A fitted model's guesses for real and hypothetical materials (not simulated directly):

Crystal; Symmetry; Functional; net magnetization [T]
MoPdSi3; #62; ML-r2SCAN; 0.01
Cs2Pu2(PO4)F7; P21/c; ML-r2SCAN; 0.29